SrAg$_{2}$F$_{8}$ (I-4)
functional: ML-DFT-r2SCAN
electron effective mass: 14 electron masses

RbAsO2 (P-6)
functional: ML-DFT-r2SCAN
electron effective mass: 1.4 electron masses

BaBeGeO$_{4}$ (P31c)
functional: ML-DFT-r2SCAN
electron effective mass: 0.5 electron masses

TlBaPtTaO6 (F-43m)
functional: ML-DFT-r2SCAN
electron effective mass: 0.4 electron masses